Estimates for ideal, clean interfaces

{"compound": "YSb(100) (Fm3̄m)/ZnF₂(100) (P4₂/mnm) interface", "method": "surrogate r2SCAN+rVV10", "remark": "this method failed a lab check: work of separation", "work of separation W_sep [J/m^2]": 0.77}
{"compound": "I222 Ag2BaSnSe4(001) on P-3m1 La2O3(01-11)", "method": "surrogate r2SCAN+rVV10", "work of separation W_sep [J/m^2]": 0.62}